Surrogate-model predictions for known or invented materials (not first-principles results):

| crystal | symmetry | functional | hydrostatic bulk modulus [GPa] |
|---|---|---|---|
| intermetallic Ce<sub>2</sub>Pt<sub>2</sub>Mg | P4/mbm | ML-r2SCAN | 82 |
| Sr8MnCo3H24O24 | P31m | ML-r²SCAN+U | 53 |
| CuSnPSe<sub>4</sub> | I-4 | ML-r²SCAN+rVV10 | 26 |
| intermetallic Mg<sub>3</sub>Ru | Pnma | ML-r2SCAN | 70 |
| barium magnesium arsenide Ba<sub>2</sub>Mg<sub>2</sub>As<sub>3</sub> | C2/m | ML-r2SCAN | 44 |
| Sc<sub>3</sub>GeC<sub>2</sub> | P6<sub>3</sub>/mmc | ML-r2SCAN | 118 |
| Sr3AlAs3 | Cmce | ML-r²SCAN+rVV10 | 46 |
| intermetallic HfPd<sub>2</sub>Ni | I4/mmm | ML-r2SCAN | 192 |
| barium magnesium tin antimonide Ba<sub>2</sub>Mg<sub>4</sub>Sn<sub>3</sub>Sb | P-4m2 | ML-r2SCAN | 41 |
| LaGaZn | C2/m | ML-r2SCAN | 63 |
| La<sub>3</sub>(RuO<sub>3</sub>)S<sub>3</sub> | P-1 | ML-r2SCAN | 95 |
| Cs<sub>4</sub>K<sub>2</sub>Si<sub>3</sub>F<sub>18</sub> | P3m1 | ML-r2SCAN | 24 |
| strontium niobium fluoride SrNb<sub>2</sub>F<sub>12</sub> | P1 | ML-r2SCAN | 17 |
| Y2Hf6Mg2InGePd6 | Amm2 | ML-r2SCAN | 120 |
| lithium silver oxide Li<sub>3</sub>AgO<sub>8</sub> | Cc | ML-r²SCAN+U | 38 |
| lanthanum aluminum titanium oxide La<sub>3</sub>Al<sub>2</sub>TiO<sub>9</sub> | C2/m | ML-r²SCAN+U | 197 |
| intermetallic Ca<sub>2</sub>Au<sub>2</sub>In | Immm | ML-r2SCAN | 57 |
| Sc2Mo3Sn4 | Pnma | ML-r2SCAN | 123 |
| titanium technetium nitride Ti<sub>17</sub>TcN<sub>9</sub> | Imm2 | ML-r2SCAN | 208 |
| sodium carbide Na<sub>2</sub>C<sub>2</sub> | P-62m | ML-r2SCAN | 34 |
| zirconium iron boride Zr<sub>2</sub>Fe<sub>6</sub>B | I4/mmm | ML-r2SCAN | 151 |
| C12H21NO | P21 | ML-r²SCAN+rVV10 | 10 |
| zirconium chromium silicide ZrCrSi | Pnma | ML-r2SCAN | 125 |
| intermetallic La<sub>4</sub>Pd<sub>3</sub>Al | Pmm2 | ML-r2SCAN | 59 |
| C<sub>4</sub>H<sub>17</sub>MnN<sub>3</sub>O<sub>10</sub>S | P-1 | ML-r²SCAN+U | 26 |
| intermetallic HfAg<sub>2</sub> | P6/mmm | ML-r2SCAN | 118 |
| intermetallic SrTbAl<sub>4</sub>Pd<sub>2</sub> | I4mm | ML-r2SCAN | 75 |
| indium rhodium silicide In<sub>2</sub>RhSi | Amm2 | ML-r2SCAN | 89 |
| calcium iron oxide Ca<sub>7</sub>Fe<sub>5</sub>O<sub>12</sub> | P3m1 | ML-r²SCAN+U | 125 |
| yttrium zinc germanide Y<sub>2</sub>Zn<sub>6</sub>Ge<sub>3</sub> | P-62m | ML-r2SCAN | 88 |
| intermetallic NaLu<sub>3</sub>Sc<sub>5</sub>Co<sub>7</sub> | P-4m2 | ML-r2SCAN | 65 |
| intermetallic Rh<sub>2</sub>Zn<sub>6</sub>Mg<sub>3</sub> | P-62m | ML-r2SCAN | 94 |